Formula & Functional & Remark & Work of separation [J/m²] \\
\hline
Pt(111) (Fm-3m)/Ba3P2O8(0001) (R-3m) junction & ML-r²SCAN+rVV10 & this method failed a lab check & 0.59 \\
Fm-3m CaF2(111) on Pca21 HfO2(110) & ML-r²SCAN+rVV10 & this method failed a lab check & 1.36 \\
SrF2(111) (Fm-3m)/Co2B(110) (I4/mcm) junction & ML-r²SCAN+rVV10 & this method failed a lab check & 0.92 \\
Na(110) (Im-3m)/GaP(100) (F-43m) junction & ML-r²SCAN+rVV10 & this method failed a lab check & 1.21 \\